Machine-learning estimates, not calculations

crystal  case  method  diffusion barrier [eV]
rutile SnO2  -5 state of the Y_Sn-V_Sn pair  surrogate r2SCAN  2.81